Approximate values from a learned model for possibly hypothetical materials.

* MgZnAl2 (Pm-3m): ML-r²SCAN plasma frequency 9.91 eV
* crystalline Sr$_{3}$Ta on top of a-ZrO$_{2}$: ML-r²SCAN (remark: a learned potential made the glass; this method failed a lab check) effective work function 3.49 eV
* junction between GaSb$_{0.625}$P$_{0.375}$ and Al$_{0.5625}$In$_{0.4375}$As grown on InP(001): ML-HSE06+SOC (remark: this method failed a lab check) electron barrier from the first layer into the second -0.12 eV
* IO$_{6}$RbSn (#149): ML-HSE06 electronic permittivity 2.76
* Ni$_{4}$P$_{2}$Sr (#166): ML-r²SCAN shear modulus 46.9 GPa
* Fe(110)/PbF$_{2}$(111) interface: ML-r2SCAN+rVV10 with HSE06 band edges electron barrier 2.25 eV
* GeNi$_{2}$ (#194): ML-r2SCAN, from the Fermi surface mean plasma frequency 5.30 eV
* Fe$_{7}$Hf$_{2}$Pt$_{2}$Ru$_{2}$V$_{12}$ (#187), (0001) surface plane: ML-r2SCAN+rVV10 work function 4.27 eV
* cobalt-zirconium-silicon glass (68 at.% Co, 15 at.% Zr and 17 at.% Si): ML-r²SCAN (remark: a learned potential made the glass; the modulus is about 15% above a fully relaxed glass's) Young's modulus 155 GPa
* Pt$_{3}$Sn deposited on SiGe(110): ML-r²SCAN interface energy -0.92 J/m²
* Pt$_{2}$RuV (#139), (001) surface plane: ML-r²SCAN work function 4.78 eV
* Cu$_{2}$HgS$_{2}$Se$_{2}$Si (#42), vanadium substitutional on Si, in the growth that favours it most: ML-r2SCAN with HSE06 band edges (remark: further charges may be stable) formation energy with Fermi level in mid gap 1.06 eV